| formula | space group | system | functional | remark | result |
|---|---|---|---|---|---|
| Cl6 K2 Tl1 Y1 | P21/c | - | ML-r2SCAN and r2SCAN+rVV10 | - | static dielectric constant ε0 8.2 |
| Co4 Fe3 Nb1 | P4/mmm | (100) face | ML-r2SCAN | - | surface energy γ 2.62 J/m^2 |
| melt-quenched amorphous Ge0.13As0.38Sb0.1Te0.39 | - | - | ML-r2SCAN+rVV10 | a learned potential made the glass | mass density ρm 5.35 g/cm³ |
| C2 Se3 | R-3m | (0001) face | ML-BEEF-vdW, on RPBE's structures | - | CO adsorption energy (BEEF-vdW) -0.05 eV |
| Ba3 S5 Se7 Y2 | P21 | - | ML-r2SCAN+rVV10 | - | effective hole mass 1.43 m_0 |
| amorphous SiO2/HfO2 with an oxide layer of 50% Dy and 50% Tl | - | - | ML-r2SCAN | a learned potential made the glass; this method failed a lab check; the HfO2 is largely crystalline | ΔVt -0.796 V |
| Ti2FeRu | Fm-3m | - | ML-HSE06 | - | predicted Eg 0.00 eV |
| Co1 Ni1 Pt1 | Pnma | - | ML-r2SCAN | - | Drude plasma frequency 5.29 eV |
| Ir1 P1 Zn1 | Imma | - | ML-r2SCAN | - | compression modulus 168 GPa |
| TiY on amorphous SiO2 | - | - | ML-r2SCAN | a learned potential made the glass; this method failed a lab check | eWF 3.15 eV |
| Al2Ni7HPd6 | C2/m | (001) surface | ML-r2SCAN | - | work function Φ 4.79 eV |
| Cu2Mn3O8 | C2/m | (100) surface, from the bulk band edges | ML-r2SCAN+U | - | ionization potential (IP) 6.37 eV |
| SnNb deposited on a-ZrO2 | - | - | ML-r2SCAN | a learned potential made the glass | unrelaxed W_sep 0.60 J/m^2 |
| Sr1 Ti2 | I4/mmm | Sr–Ti antisite pair, charge: 0 | ML-r2SCAN | - | E_f (close antisite pair) 1.96 eV |
| amorphous Co66Mg34 oxide | - | - | ML-r2SCAN | a learned potential made the glass | ε(0) 12.4 |
| Fe1 Ir1 Si2 Y1 | I-4m2 | - | ML-r2SCAN | - | modulus of rigidity (G) 93 GPa |